amorphous Hf56Al28Fe16 oxide by ML-r2SCAN (remark: a learned potential made the glass) => zero-frequency dielectric constant 16
Mg5Te4S in P3m1, #156, for T = 300 K by ML-r²SCAN+rVV10 => lattice thermal conductivity without isotope scattering 7 W/mK
CsAsS3O7 in P4bm by ML-r²SCAN+rVV10 => elastic shear modulus 11 GPa
Ca2CuZn2P3 in P63/mmc, #194, cobalt on the zinc site (Co_{Zn}) by ML-DD-RSH-CAM (remark: further charges may be stable) => (1−/0) charge transition level above the VBM 0.4 eV